Estimates for ideal, clean interfaces

{"compound": "tetragonal Sn(100) on top of hexagonal Pd2Ge(11-21)", "method": "ML-r²SCAN+rVV10", "work of separation [J/m²]": 1.7}
{"compound": "P213 RhSi(110) on P42/mnm IrO2(100)", "method": "ML-r²SCAN+rVV10", "work of separation [J/m²]": 3.13}
{"compound": "bcc W(110) on top of β-Ta2N(10-10)", "method": "ML-r²SCAN+rVV10", "work of separation [J/m²]": 4.49}
{"compound": "Pm-3m ZrRu(100) on F-43m AgI(100)", "method": "ML-r²SCAN+rVV10", "remark": "this method failed a lab check: work of separation", "work of separation [J/m²]": 1.95}
{"compound": "cubic NaBr(100) on top of orthorhombic AlO2H(100)", "method": "ML-r²SCAN+rVV10", "work of separation [J/m²]": 0.46}
{"compound": "bcc Ra(110) on top of rhombohedral LaAlO3(10-14)", "method": "ML-r²SCAN+rVV10", "remark": "this method failed a lab check: work of separation", "work of separation [J/m²]": 0.89}
{"compound": "cubic Nb3Al2C(100) on top of cubic Mo3Si(110)", "method": "ML-r²SCAN+rVV10", "work of separation [J/m²]": 4.59}
{"compound": "fluorite ThO2(110) on top of tetragonal La2O2Te(101)", "method": "ML-r²SCAN+rVV10", "work of separation [J/m²]": 1.23}
{"compound": "orthorhombic Hf3AlN(021) on top of tetragonal Sr2Nb5O9(001)", "method": "ML-r²SCAN+rVV10", "work of separation [J/m²]": 2.25}
{"compound": "F-43m ZnSe(100) on F-43m LiAlSi(110)", "method": "ML-r²SCAN+rVV10", "work of separation [J/m²]": 0.92}
{"compound": "trigonal NiTe2(0001) on top of hexagonal NbN(10-10)", "method": "ML-r²SCAN+rVV10", "work of separation [J/m²]": 0.47}
{"compound": "orthorhombic Sb2S3(100) on top of cubic BeSe(100)", "method": "ML-r²SCAN+rVV10", "work of separation [J/m²]": 0.42}
{"compound": "orthorhombic AlTaO4(010) on top of cubic OsSi(110)", "method": "ML-r²SCAN+rVV10", "work of separation [J/m²]": 1.48}
{"compound": "Ni(111)/FeB-type HfSi(210)", "method": "ML-r²SCAN+rVV10", "remark": "this method has passed no lab check, and failed one on pairs that react", "work of separation [J/m²]": 3.97}
{"compound": "R-3c LaCuO3(01-12) on P-3m1 CaI2(0001)", "method": "ML-r²SCAN+rVV10", "remark": "this method failed a lab check: work of separation", "work of separation [J/m²]": 0.32}
{"compound": "fcc Pb(111) on top of zinc-blende AlSb(100)", "method": "ML-r²SCAN+rVV10", "remark": "this method failed a lab check: work of separation", "work of separation [J/m²]": 0.93}
{"compound": "trigonal Ta2C(0001) on top of orthorhombic Pd7Se4(110)", "method": "ML-r²SCAN+rVV10", "work of separation [J/m²]": 4.06}
{"compound": "cubic TaN(100) on top of cuprite Cu2O(110)", "method": "ML-r²SCAN+rVV10", "remark": "this method failed a lab check: work of separation", "work of separation [J/m²]": 1.7}
{"compound": "P42/mnm GeO2(110) on I-42d CuAlTe2(001)", "method": "ML-r²SCAN+rVV10", "work of separation [J/m²]": 1.4}
{"compound": "P-3m1 Tm2O2S(0001) on R-3 CaSnO3(0001)", "method": "ML-r²SCAN+rVV10", "work of separation [J/m²]": 0.72}
{"compound": "P4/mbm Hf3Si2(111) on P-3m1 La2O2S(01-11)", "method": "ML-r²SCAN+rVV10", "remark": "this method failed a lab check: work of separation", "work of separation [J/m²]": 1.63}
{"compound": "Al(111) on PbF2(110) (fluorite structure)", "method": "ML-r²SCAN+rVV10", "remark": "this method failed a lab check: a work of adhesion's change between two substrates", "work of separation [J/m²]": 0.76}
{"compound": "tetragonal Y2BiO2(103) on top of hcp Os(10-10)", "method": "ML-r²SCAN+rVV10", "work of separation [J/m²]": 2.34}
{"compound": "cubic YZn(111) on top of hexagonal TaS2(0001)", "method": "ML-r²SCAN+rVV10", "work of separation [J/m²]": 2.39}